Rb2AsF7 (Fm-3m) by ML-r2SCAN+rVV10 → predicted band gap 5.23 eV
Ca1 Li1 Mo1 O14 Re2 W1 (P1) by ML-r2SCAN+U+rVV10 → predicted band gap 1.38 eV